These calculated values have been blurred a little, so none is exact

| formula | symmetry | system | method | remark | 0/-2 ionization level above the VBM [eV] |
|---|---|---|---|---|---|
| α-Al2O3 | R-3c | nearest-neighbour pair of the N_O substitutional defect and Cl substituting for O | approximate HSE06 | the host may rearrange around Cl_O–N_O(-2); at or just beyond a band edge in HSE06 | 7.92 |